- junction between Y0.5Bi0.5InO3 and PbTiO3 (substrate: LaInO3(001)): an ML model of a dielectric-dependent hybrid with spin–orbit coupling (remark: this method failed a lab check) hole barrier from the first layer into the second -0.31 eV